Machine-learning estimates, not calculations

Calculations on a hexagonal close-packed Os (0001)/cubic Mo3Ga (100) stack with ML-estimated r2SCAN+rVV10 yield a work of separation of 5.13 J/m². With ML-estimated r2SCAN+rVV10, we obtain for a L12 Ni3Si (100)/rhombohedral LiPb (01-12) stack a work of separation of 2.54 J/m². Calculations on a cubic SrF2 (110)/tetragonal AlInP2 (112) [zincblende (110)] stack with ML-estimated r2SCAN+rVV10 yield a work of separation of 1.01 J/m². Calculations on the interface between Ta (110) and LiAlO2 (100) (γ-LiAlO2 structure) with ML-estimated r2SCAN+rVV10 (remark: this method failed a lab check: a work of adhesion's change between two substrates) yield a work of separation of 1.21 J/m². With ML-estimated r2SCAN+rVV10, we obtain for a WC-type ZrTe (10-10)/rhombohedral RbLuO2 (10-14) stack (remark: this method failed a lab check: work of separation) a work of separation of 0.42 J/m². With ML-estimated r2SCAN+rVV10, we obtain for a cubic HfW2 (100)/tetragonal HgI2 (001) stack (remark: this method failed a lab check: work of separation) a work of separation of 2.24 J/m². With ML-estimated r2SCAN+rVV10, we obtain for a CsCl-type TiRe (100)/tetragonal Zr5Te4 (100) stack a work of separation of 3.05 J/m². Calculations on the interface between Mg (0001) and Y2SiO5 (001) (X2 oxyorthosilicate structure) with ML-estimated r2SCAN+rVV10 (remark: this method failed a lab check: a work of adhesion's change between two substrates) yield a work of separation of 0.8 J/m². Calculations on a rhombohedral ZnTiO3 (0001)/cubic SrO (100) stack with ML-estimated r2SCAN+rVV10 yield a work of separation of 1.25 J/m². With ML-estimated r2SCAN+rVV10, we obtain for an orthorhombic GeS (100)/tetragonal RbN3 (001) stack a work of separation of 0.22 J/m². Calculations on a tetragonal Si3Ge (110) [diamond structure (100)]/cubic CoAl2O4 (100) stack with ML-estimated r2SCAN+rVV10 yield a work of separation of 2.44 J/m². Calculations on I4/mcm Ta2Ni(110) on Pnna SnWO4(010) with ML-estimated r2SCAN+rVV10 (remark: this method failed a lab check: work of separation) yield a work of separation of 2.48 J/m².